Output of a DFT surrogate for materials that may not exist (not first-principles results).

When Pb (001) bonded to diamond-structured C (001) is calculated with ML-r2SCAN+rVV10 (remark: this method failed a lab check), the work of separation is 1.6 J m-2.

We ran ML-r2SCAN+rVV10 on Pt (111) bonded to Ta-terminated tungsten carbide-structured TaN (10−11) (remark: this method failed a lab check) and found that its work of separation is 5.4 J m-2.

We ran ML-r2SCAN+rVV10 on NiAl(110) on Na2O(111) (antifluorite structure) (remark: this method failed a lab check) and found that its work of separation is 0.5 J m-2.

When NiAl(110) on CdF2(111) (fluorite structure) is calculated with ML-r2SCAN+rVV10 (remark: this method failed a lab check), the work of separation is 0.9 J m-2.

When Sb (0001) bonded to Zr-terminated SrZrO3 (010) is calculated with ML-r2SCAN+rVV10 (remark: this method failed a lab check), the work of separation is 0.4 J m-2.

When Pt (001) bonded to Ti-terminated TiB2 (0001) is calculated with ML-r2SCAN+rVV10 (remark: this method failed a lab check), the work of separation is 6.4 J m-2.

When Al(111) on CeO2(110) (fluorite structure) is calculated with ML-r2SCAN+rVV10 (remark: this method failed a lab check), the work of separation is 2.0 J m-2.

We ran ML-r2SCAN+rVV10 on Ca (001) bonded to rock salt-structured TaN (001) (remark: this method failed a lab check) and found that its work of separation is 1.5 J m-2.